Estimated by a model fitted to DFT

At the estimated r2SCAN+rVV10 level, the LaCu₂(0001) [P6/mmm]/Ho(10-10) [P6₃/mmc] interface shows a W_sep of 2.93 J/m^2.
According to estimated r2SCAN+rVV10, the LaAlO₃(10-14) [R-3c]/AlSb(110) [F-43m] interface has a W_sep of 1.34 J/m^2.
According to estimated r2SCAN+rVV10, the YCu₅(0001) [P6/mmm]/CoSi₂(111) [Fm-3m] interface has a W_sep of 3.21 J/m^2.
At the estimated r2SCAN+rVV10 level, the SiS₂(010) [Ibam]/ZnIn₂Te₄(100) [I-4] interface shows a W_sep of 0.13 J/m^2.
According to estimated r2SCAN+rVV10, the TaB(010) [Cmcm]/AlF₃(01-12) [R-3c] interface (remark: this method failed a lab check: work of separation) has a W_sep of 1.17 J/m^2.
According to estimated r2SCAN+rVV10, the ZrB₁₂(100) [Fm-3m]/K(100) [Im-3m] interface has a W_sep of 1.44 J/m^2.
At the estimated r2SCAN+rVV10 level, the Hf₃Ge(110) [P4₂/n]/NbIr₃(110) [Pm-3m] interface shows a W_sep of 6.44 J/m^2.
According to estimated r2SCAN+rVV10, the NbAs(001) [I4₁md]/LiOH(001) [P4/nmm] interface (remark: this method failed a lab check: work of separation) has a W_sep of 0.92 J/m^2.
At the estimated r2SCAN+rVV10 level, the CaMg₂Bi₂(0001) [P-3m1]/InSb(111)B [F-43m] interface shows a W_sep of 1 J/m^2.
According to estimated r2SCAN+rVV10, the ZrO₂(11-1) [P2₁/c]/RbBr(100) [Fm-3m] interface has a W_sep of 0.43 J/m^2.
At the estimated r2SCAN+rVV10 level, Fm-3m Cu(100) on Pm-3m HfRu(110) shows a W_sep of 3.67 J/m^2.
At the estimated r2SCAN+rVV10 level, I4/mcm Ba3SiO5(001) on Fd-3m Lu2Ti2O7(100) shows a W_sep of 1.39 J/m^2.
At the estimated r2SCAN+rVV10 level, I-42m Zr3GeO8(101) on C2/c SnNb2O6(100) shows a W_sep of 1.23 J/m^2.
According to estimated r2SCAN+rVV10, Fd-3m Ge(110) on F-43m TiCoSb(100) has a W_sep of 2.13 J/m^2.
At the estimated r2SCAN+rVV10 level, NiAl(110) on HfO2(−111) (baddeleyite structure) (remark: this method failed a lab check: a work of adhesion's change between two substrates) shows a W_sep of 1.03 J/m^2.
According to estimated r2SCAN+rVV10, the Re(10-10) [P6₃/mmc]/Ti(10-11) [P6₃/mmc] interface has a W_sep of 5.38 J/m^2.
According to estimated r2SCAN+rVV10, the V₅Si₃(100) [I4/mcm]/TiSi₂(111) [Fddd] interface has a W_sep of 4.28 J/m^2.
According to estimated r2SCAN+rVV10, the InPS₄(100) [I-4]/GaN(10-10) [P6₃mc] interface has a W_sep of 0.59 J/m^2.
At the estimated r2SCAN+rVV10 level, the CsS(011) [Immm]/Al₆Ge₅(10-11) [R-3c] interface shows a W_sep of 0.52 J/m^2.
At the estimated r2SCAN+rVV10 level, the Hf₃Te₂(001) [I4/mmm]/CaAg(001) [Cmcm] interface shows a W_sep of 0.96 J/m^2.
At the estimated r2SCAN+rVV10 level, the Mo(111) [Im-3m]/Li₂S(111) [Fm-3m] interface (remark: this method failed a lab check: work of separation) shows a W_sep of 1.22 J/m^2.
According to estimated r2SCAN+rVV10, Pm-3m Ba3SnO(100) on Pm-3m LaAlO3(100) (remark: this method failed a lab check: work of separation) has a W_sep of 2.16 J/m^2.
At the estimated r2SCAN+rVV10 level, Pm-3m NdCd(111) on I4/mmm WSi2(001) shows a W_sep of 2.84 J/m^2.
At the estimated r2SCAN+rVV10 level, the Li(111) [Im-3m]/Fe₂O₃(0001) [R-3c] interface (remark: this method failed a lab check: work of separation) shows a W_sep of 3.31 J/m^2.
According to estimated r2SCAN+rVV10, the Ba₂NF(10-14) [R-3m]/PdP₂O₆(210) [Pmna] interface has a W_sep of 2.14 J/m^2.
At the estimated r2SCAN+rVV10 level, I4/mmm NbPd3(112) on Fm-3m Pt(110) shows a W_sep of 4.36 J/m^2.
At the estimated r2SCAN+rVV10 level, the Rh(111) [Fm-3m]/Bi₂MgO₆(100) [P4₂/mnm] interface (remark: this method failed a lab check: work of separation) shows a W_sep of 3.2 J/m^2.
According to estimated r2SCAN+rVV10, the Cu₃Au(100) [Pm-3m]/Os(0001) [P6₃/mmc] interface has a W_sep of 4.33 J/m^2.
At the estimated r2SCAN+rVV10 level, the interface between Sn(100) and rock salt-type LiCl(110) (remark: this method failed a lab check: a work of adhesion's change between two substrates) shows a W_sep of 0.3 J/m^2.
At the estimated r2SCAN+rVV10 level, Ni(111) on NaTaO3(120) (orthorhombic perovskite structure) (remark: this method failed a lab check: a work of adhesion's change between two substrates) shows a W_sep of 1.12 J/m^2.
At the estimated r2SCAN+rVV10 level, the WO₃(001) [P4/nmm]/Ge₂ON₂(110) [Cmc2₁] interface shows a W_sep of 0.82 J/m^2.
At the estimated r2SCAN+rVV10 level, the NdSe(100) [Fm-3m]/Ba₅Nb₄O₁₅(0001) [P-3m1] interface (remark: this method failed a lab check: work of separation) shows a W_sep of 0.98 J/m^2.